According to ML-r2SCAN+rVV10, Rh2AlSe2BrCl4 (P-1) has an elastic constant C44 of 14.6 GPa.